Output of a DFT surrogate for known or invented materials (not calculations):

PtSn (10-10) (P6$_{3}$/mmc)/SrCu$_{2}$O$_{2}$ (100) (I4$_{1}$/amd) interface
functional: ML-r2SCAN+rVV10
remark: this method failed a lab check
W$_{sep}$: 1.21 J/m²

K$_{2}$MnIn$_{2}$O$_{6}$ (space group C2/m)
functional: ML-r2SCAN+U
incompressibility: 87 GPa

Mg12In3Ga2Ag2Pt2 (space group I-4m2)
functional: ML-DFT (r2SCAN)
room-temperature resistivity: 19.3 μΩ cm

La$_{2}$Al$_{9}$HPbO$_{2}$ (space group P4/nmm)
functional: ML-r2SCAN+rVV10
predicted band gap: 0.00 eV

iron(II) dithionate (space group P-1)
functional: ML-r2SCAN+U
remark: without LO-TO splitting
highest Γ-point phonon frequency: 1220 cm^-1

Nb2AlC on GaAs(001)
functional: ML-r2SCAN with HSE06 band edges
remark: this method failed a lab check
n-type Schottky barrier: 0.42 eV

Ba3CrO5 (space group P4/mmm), O migration by the vacancy mechanism, path: the easiest
functional: ML-r2SCAN on a learned potential's paths
E$_{m}$: 0.58 eV

C$_{11}$H$_{19}$NO (space group P-1), V$_\text{O}$
functional: ML-r2SCAN with HSE06 band edges
remark: further charges may be stable
donor level (0/1+) above E$_{v}$: 1.33 eV

P63/mmc AuSn(10-10) on Cm InGa3N4(010) [wurtzite (11-20)]
functional: ML-r2SCAN+rVV10
remark: this method failed a lab check
W$_{sep}$: 1.30 J/m²

Ba$_{8}$DyGa$_{8}$Au (space group R3m)
functional: ML-DFT (r2SCAN)
incompressibility: 25.7 GPa

potassium tetrachlorocobaltate (space group P-43m)
functional: ML-r2SCAN+U+rVV10 and HSE06
ε$_{s}$: 5.51

amorphous Si$_{0.62}$Sr$_{0.38}$O$_{x}$N$_{y}$ (N/(N+O) = 0.28)
functional: ML-DFT (r2SCAN)
remark: a learned potential made the glass
predicted E$_{g}$ (with band tails): 3.30 eV

praseodymium niobate (110) (C2/c) on top of boron (11-20) (R-3m)
functional: ML-r2SCAN+rVV10 with HSE06 band edges
remark: 4f levels left out
valence-band offset (PrNbO$_{4}$ minus B): -4.20 eV

Sc5MnNi4IrPt9 (space group I4/mcm)
functional: ML-DFT (r2SCAN)
predicted band gap: 0.00 eV

HfSiPO2N3 (space group P21/c)
functional: ML-DFT (r2SCAN)
predicted band gap: 3.32 eV

niobium disilicide (10-10) (P6$_{2}$22) contact on SiC$_{2}$N$_{4}$ (110) (Pn-3m)
functional: ML-r2SCAN+rVV10 with HSE06 band edges
remark: this method failed a lab check
n-type Schottky barrier: 2.71 eV

In$_{0.25}$Al$_{0.125}$Ga$_{0.625}$As$_{0.8125}$P$_{0.1875}$/InGaAs (In fraction 0.1875), coherently strained to (110)-oriented InP
functional: ML-HSE06 + spin-orbit coupling
remark: this method failed a lab check
conduction-band offset (In$_{0.1875}$Ga$_{0.8125}$As minus In$_{0.25}$Al$_{0.125}$Ga$_{0.625}$As$_{0.8125}$P$_{0.1875}$): -0.19 eV

RbEuInSe$_{3}$ (space group P2$_{1}$/c), (11-1) face
functional: ML-r2SCAN+rVV10
surface energy: 0.42 J/m²

Ca3N2 (space group C2/c), at 300 K
functional: ML-r2SCAN+rVV10
k$_{L}$ (no isotope scattering): 4.4 W/(m K)

amorphous Ti$_{0.38}$Pb$_{0.32}$Hf$_{0.25}$Si$_{0.05}$O$_{1.68}$
functional: ML-r2SCAN+rVV10
remark: a learned potential made the glass
modulus of elasticity: 73 GPa

lithium bromide (100) (Fm-3m) on top of Ba$_{4}$Sb$_{2}$O (001) (I4/mmm)
functional: ML-r2SCAN+rVV10 with HSE06 band edges
valence-band offset (LiBr minus Ba$_{4}$Sb$_{2}$O): -3.19 eV

Zn-doped Ag at 400 K
functional: ML-DFT (r2SCAN)
Gibbs free energy of grain boundary segregation: -0.13 eV

amorphous Zr oxynitride with 61% N
functional: ML-r2SCAN+rVV10
remark: a learned potential made the glass
ΔE$_{form}$: -2.41 eV atom⁻¹

amorphous Nb$_{0.69}$Hf$_{0.26}$Ta$_{0.05}$O$_{2.37}$
functional: ML-r2SCAN+rVV10
remark: a learned potential made the glass
modulus of elasticity: 81 GPa

Ga$_{4}$SbTeAs$_{2}$ (space group Pmn2$_{1}$)
functional: ML-hybrid DFT (HSE06)
predicted band gap: 0.00 eV

amorphous As18Ge16Te41S25
functional: ML-r2SCAN+rVV10
remark: a learned potential made the glass
modulus of elasticity: 18.9 GPa

TlAs$_{3}$P$_{3}$Pd$_{8}$Pb (space group P6/mmm)
functional: ML-DFT (r2SCAN)
shear modulus of elasticity: 29.2 GPa

CaMg$_{5}$Au$_{6}$ (space group P2/m), Mg–Au antisite pair, charge: 0
functional: ML-DFT (r2SCAN)
energy required to interchange two atoms on nearby lattice sites: 0.63 eV

yttrium chromite (001) (Pnma) on top of yttrium scandate (001) (Pnma)
functional: ML-r2SCAN+rVV10 with HSE06 band edges
valence-band offset (YCrO$_{3}$ minus YScO$_{3}$): 0.81 eV

Sr$_{6}$Pd$_{3}$Ag (space group P2$_{1}$/m)
functional: ML-DFT (r2SCAN)
Drude plasma frequency: 2.01 eV

magnesium (0001)/1L zirconium trisulfide contact
functional: ML-r2SCAN+rVV10
unrelaxed W$_{sep}$: 2.63 J/m²

Pt$_{3}$Sb$_{2}$Te (space group Immm), platinum vacancy migration, path: the easiest
functional: ML-r2SCAN+rVV10 on a learned potential's paths
E$_{m}$: 1.51 eV